Approximate values from a learned model for real and hypothetical materials (not first-principles results)

Calculations on the V (110)/MgB2 (10−11) interface with ML-r²SCAN+rVV10 (remark: this method failed a lab check) yield a work of adhesion (at most twice the metal's surface energy) of 4.16 J/m². Calculations on K(110) on ZrO2(100) (polar orthorhombic hafnia structure) with ML-r²SCAN+rVV10 (remark: this method failed a lab check) yield a work of adhesion (at most twice the metal's surface energy) of 0.265 J/m².